Estimated by a model fitted to DFT

## Pm-3m ScPt(111) on Pnma SrRuO3(010)
estimated r2SCAN+rVV10 results
work of separation: 4.64 J/m²

## Pm-3m ScRh3(100) on Pm-3m Pd3Sn(110)
estimated r2SCAN+rVV10 results
work of separation: 3.43 J/m²

## RuAs₂(010) on a BeO(10-10) substrate
estimated r2SCAN+rVV10 results
work of separation: 0.4 J/m²

## YSe(100) on a Zr₃O(0001) substrate
estimated r2SCAN+rVV10 results
work of separation: 1.9 J/m²

## PdAs₂(110) on a CdSnAs₂(110) substrate
estimated r2SCAN+rVV10 results
remark: this method failed a lab check: work of separation
work of separation: 1.22 J/m²

## ZrNi₃(10-10) on an YNi₂(111) substrate
estimated r2SCAN+rVV10 results
work of separation: 3.86 J/m²

## Im-3m Fe(110) on C2/m In2Ge2O7(010)
estimated r2SCAN+rVV10 results
remark: this method failed a lab check: work of separation
work of separation: 1.68 J/m²

## Ti(0001) on a CdGeAs₂(100) substrate
estimated r2SCAN+rVV10 results
remark: this method failed a lab check: work of separation
work of separation: 3.22 J/m²

## Li(110) on a Pt₂Si(112) substrate
estimated r2SCAN+rVV10 results
work of separation: 2.77 J/m²

## Pd₂Si(0001) on a PtTe₂(0001) substrate
estimated r2SCAN+rVV10 results
work of separation: 1.3 J/m²

## tetragonal MoO₂(101) on a MnF₂(101) substrate
estimated r2SCAN+rVV10 results
remark: this method failed a lab check: work of separation
work of separation: 2.32 J/m²

## brookite-type TiO₂(001)–La(111) interface
estimated r2SCAN+rVV10 results
remark: this method failed a lab check: a work of adhesion's change between two substrates
work of separation: 2.14 J/m²

## TaNi₃(001) on an AlN(10-10) substrate
estimated r2SCAN+rVV10 results
remark: this method failed a lab check: work of separation
work of separation: 2.67 J/m²

## RbI(110) on a Ca₂Ga₂O₅(010) substrate
estimated r2SCAN+rVV10 results
work of separation: 0.57 J/m²

## B-terminated AlB₂(0001)–K(110) interface
estimated r2SCAN+rVV10 results
remark: this method has passed no lab check, and failed one on pairs that react
work of separation: 1.51 J/m²

## SrNb₄O₆(001) on a V(110) substrate
estimated r2SCAN+rVV10 results
work of separation: 2.2 J/m²

## CaTiO₃(100)–NiAl(110) interface
estimated r2SCAN+rVV10 results
remark: this method failed a lab check: a work of adhesion's change between two substrates
work of separation: 1.25 J/m²

## TiAl-terminated Ti₃AlC(001)–Be(0001) interface
estimated r2SCAN+rVV10 results
remark: this method has passed no lab check, and failed one on pairs that react
work of separation: 2.84 J/m²

## CoSi₂(110) on a BaMoO₄(101) substrate
estimated r2SCAN+rVV10 results
remark: this method failed a lab check: work of separation
work of separation: 0.6 J/m²

## Ta₃N₅(001) on an Au₂O₃(010) substrate
estimated r2SCAN+rVV10 results
work of separation: 3.4 J/m²

## Hf(10-10) on a Ti₂AlC(0001) substrate
estimated r2SCAN+rVV10 results
work of separation: 3.89 J/m²

## P-6m2 MoP(0001) on Fd-3m PrMg2(110)
estimated r2SCAN+rVV10 results
work of separation: 3.37 J/m²

## CoSi(110) on a Pt(111) substrate
estimated r2SCAN+rVV10 results
work of separation: 4.09 J/m²

## Mo(110) on a Nb₅Te₄(110) substrate
estimated r2SCAN+rVV10 results
work of separation: 2.26 J/m²